Machine-learning estimates, not calculations

Calculations on TiRe (110) on Cu$_{3}$Sn (021) with estimated r2SCAN+rVV10 yield a work of separation of 3.51 J/m^2.
With estimated r2SCAN+rVV10, we obtain for TaB (010) on AuSn (10-10) a work of separation of 3.25 J/m^2.
Calculations on Be (10-11) on B$_{6}$P (01-12) with estimated r2SCAN+rVV10 (remark: this method failed a lab check: work of separation) yield a work of separation of 2.97 J/m^2.
Calculations on the La (001)–polar orthorhombic hafnia-type HfO$_{2}$ (110) interface with estimated r2SCAN+rVV10 (remark: this method failed a lab check: a work of adhesion's change between two substrates) yield a work of separation of 1.85 J/m^2.
With estimated r2SCAN+rVV10, we obtain for the Pt (111)–NiGe (011) interface (remark: this method has passed no lab check, and failed one on pairs that react) a work of separation of 3.43 J/m^2.
With estimated r2SCAN+rVV10, we obtain for the RuAl (110)–SnO2-terminated BaSnO$_{3}$ (001) interface (remark: this method failed a lab check: a work of adhesion's change between two substrates) a work of separation of 2.18 J/m^2.
With estimated r2SCAN+rVV10, we obtain for CoGa (110) on IrGe (001) a work of separation of 2.51 J/m^2.
With estimated r2SCAN+rVV10, we obtain for P6/mmm MgB2(10-11) on Pm-3m MgPd(111) a work of separation of 2.48 J/m^2.
With estimated r2SCAN+rVV10, we obtain for R-3c NaNO3(0001) on R-3 Y6WO12(10-11) a work of separation of 0.72 J/m^2.
Calculations on Al (111) on ZrNi$_{3}$ (0001) with estimated r2SCAN+rVV10 yield a work of separation of 3.57 J/m^2.
Calculations on FePt (101) on Nb$_{4}$N$_{5}$ (100) with estimated r2SCAN+rVV10 yield a work of separation of 2.1 J/m^2.
With estimated r2SCAN+rVV10, we obtain for Pt (110) on ZrRh$_{3}$ (110) a work of separation of 5.96 J/m^2.
With estimated r2SCAN+rVV10, we obtain for NiSb (0001) on Ti$_{3}$InN (111) a work of separation of 3.71 J/m^2.
With estimated r2SCAN+rVV10, we obtain for TiO$_{2}$ (110) [P4$_{2}$/mnm] on Sr$_{2}$PdO$_{3}$ (001) a work of separation of 0.78 J/m^2.
With estimated r2SCAN+rVV10, we obtain for CaTi$_{2}$O$_{4}$ (010) on ThN (111) a work of separation of 2.5 J/m^2.
Calculations on cubic La (111) on IrO$_{2}$ (100) with estimated r2SCAN+rVV10 yield a work of separation of 5.45 J/m^2.
Calculations on Zr$_{3}$GeO$_{8}$ (001) on OsAl$_{2}$ (001) with estimated r2SCAN+rVV10 yield a work of separation of 2.27 J/m^2.
With estimated r2SCAN+rVV10, we obtain for Rh (100) on MgAu (111) a work of separation of 3.23 J/m^2.
Calculations on Ti$_{2}$AlC (0001) on Cr$_{3}$C$_{2}$ (001) with estimated r2SCAN+rVV10 yield a work of separation of 4.82 J/m^2.
With estimated r2SCAN+rVV10, we obtain for Ca$_{3}$AsN (100) on PbTe (110) a work of separation of 0.93 J/m^2.
With estimated r2SCAN+rVV10, we obtain for NbRuSb (110) on RbIO$_{3}$ (11-20) a work of separation of 2.47 J/m^2.
With estimated r2SCAN+rVV10, we obtain for TiSi$_{2}$ (001) [Cmcm] on hexagonal Co (0001) a work of separation of 3.99 J/m^2.
With estimated r2SCAN+rVV10, we obtain for Ti$_{3}$SiC$_{2}$ (0001) on Ni$_{3}$Si (111) a work of separation of 4.71 J/m^2.
With estimated r2SCAN+rVV10, we obtain for PdCoO$_{2}$ (0001) on YNi$_{2}$ (111) a work of separation of 5.01 J/m^2.